Surrogate-model predictions

At the surrogate r2SCAN+rVV10 level, cubic Laves phase YPt$_2$ (100)/tetragonal AgLaOS (102) (remark: this method failed a lab check: work of separation) shows an interface separation energy of 1.77 J/m2. At the surrogate r2SCAN+rVV10 level, hcp Er (10$\bar{1}$0)/orthorhombic SrNbO$_3$ (010) shows an interface separation energy of 2.81 J/m2.